A fitted model's guesses for possibly hypothetical materials (not simulated directly)

Within ML-r²SCAN+rVV10 with HSE06 band edges, Cu(001) deposited on MgGa2O4(001) is found to have an n-type Schottky barrier of 1.4 eV.

Cu3Au(111) deposited on diamond-structured C(110) was studied in ML-r²SCAN+rVV10 with HSE06 band edges, where its n-type Schottky barrier equals 4.1 eV.

Within ML-r²SCAN+rVV10 with HSE06 band edges, Al(111) deposited on Sr-terminated SrHfO3(010) is found to have an n-type Schottky barrier of 1.4 eV.

Within ML-r²SCAN+rVV10 with HSE06 band edges, Co(0001) deposited on baddeleyite-structured HfO2(111) is found to have an n-type Schottky barrier of 1.9 eV.

Cu(111) deposited on Y2Si2O7(110) was studied in ML-r²SCAN+rVV10 with HSE06 band edges, where its n-type Schottky barrier equals 2.6 eV.

Within ML-r²SCAN+rVV10 with HSE06 band edges, Nb(110) deposited on LiTaO3(11−20) is found to have an n-type Schottky barrier of 1.0 eV.

Pb(111) deposited on CeO2(110) was studied in ML-r²SCAN+rVV10 with HSE06 band edges, where its n-type Schottky barrier equals 0.9 eV.

Ti(0001) deposited on LiYF4(112) was studied in ML-r²SCAN+rVV10 with HSE06 band edges, where its n-type Schottky barrier equals 3.2 eV.

CuAu(101) on SrHfO3(001) (orthorhombic perovskite structure) was studied in ML-r²SCAN+rVV10 with HSE06 band edges, where its n-type Schottky barrier equals 2.5 eV.

Cr(110) deposited on LiF(001) was studied in ML-r²SCAN+rVV10 with HSE06 band edges, where its n-type Schottky barrier equals 5.6 eV.

Pt(111) on MgTiO3(10−14) (ilmenite structure) was studied in ML-r²SCAN+rVV10 with HSE06 band edges, where its n-type Schottky barrier equals 1.9 eV.

Within ML-r²SCAN+rVV10 with HSE06 band edges, Sb(0001) on ZrSiO4(100) (zircon structure) is found to have an n-type Schottky barrier of 2.0 eV.

Within ML-r²SCAN+rVV10 with HSE06 band edges, Al3Sc(111) deposited on rutile-structured TiO2(101) is found to have an n-type Schottky barrier of 0.3 eV.

V(110) deposited on MgCO3(10−14) was studied in ML-r²SCAN+rVV10 with HSE06 band edges, where its n-type Schottky barrier equals 2.2 eV.

Mo(110) on Sb2O3(100) (valentinite structure) was studied in ML-r²SCAN+rVV10 with HSE06 band edges, where its n-type Schottky barrier equals 1.1 eV.

Mo(110) deposited on YAlO3(100) was studied in ML-r²SCAN+rVV10 with HSE06 band edges, where its n-type Schottky barrier equals 2.9 eV.

Within ML-r²SCAN+rVV10 with HSE06 band edges, Sn(100) deposited on LiGaO2(100) is found to have an n-type Schottky barrier of 1.6 eV.

Cu(001) deposited on Mg-terminated KMgF3(001) was studied in ML-r²SCAN+rVV10 with HSE06 band edges, where its n-type Schottky barrier equals 4.5 eV.

Within ML-r²SCAN+rVV10 with HSE06 band edges, Ni(001) deposited on SnO(001) is found to have an n-type Schottky barrier of -0.1 eV.

CuPd(110) on HfO2(101) (tetragonal zirconia structure) was studied in ML-r²SCAN+rVV10 with HSE06 band edges, where its n-type Schottky barrier equals 2.7 eV.

Ni(001) on CuAlO2(01−12) (delafossite structure) was studied in ML-r²SCAN+rVV10 with HSE06 band edges, where its n-type Schottky barrier equals 1.9 eV.

Within ML-r²SCAN+rVV10 with HSE06 band edges, Ta(110) deposited on CaWO4(001) is found to have an n-type Schottky barrier of 1.2 eV.

Cu(001) deposited on LiTaO3(10−10) was studied in ML-r²SCAN+rVV10 with HSE06 band edges, where its n-type Schottky barrier equals 1.3 eV.

Within ML-r²SCAN+rVV10 with HSE06 band edges, Co(0001) on LaScO3(100) (orthorhombic perovskite structure) is found to have an n-type Schottky barrier of 2.2 eV.

Within ML-r²SCAN+rVV10 with HSE06 band edges, Pb(111) deposited on LiYF4(101) is found to have an n-type Schottky barrier of 3.8 eV.

Within ML-r²SCAN+rVV10 with HSE06 band edges, RuAl(110) deposited on KMgF3(110) is found to have an n-type Schottky barrier of 3.3 eV.

CuZn(110) on TiO2(100) (rutile structure) was studied in ML-r²SCAN+rVV10 with HSE06 band edges, where its n-type Schottky barrier equals 0.3 eV.

Zn(0001) on InTaO4(−111) (wolframite structure) was studied in ML-r²SCAN+rVV10 with HSE06 band edges, where its n-type Schottky barrier equals 1.7 eV.

Tl(0001) deposited on GaN(10−10) was studied in ML-r²SCAN+rVV10 with HSE06 band edges, where its n-type Schottky barrier equals 1.3 eV.

Cu(001) deposited on SrHfO3(001) was studied in ML-r²SCAN+rVV10 with HSE06 band edges, where its n-type Schottky barrier equals 2.0 eV.

Within ML-r²SCAN+rVV10 with HSE06 band edges, CuPd(110) deposited on YAlO3(010) is found to have an n-type Schottky barrier of 4.4 eV.

Mo(110) on LaScO3(001) (orthorhombic perovskite structure) was studied in ML-r²SCAN+rVV10 with HSE06 band edges, where its n-type Schottky barrier equals 1.7 eV.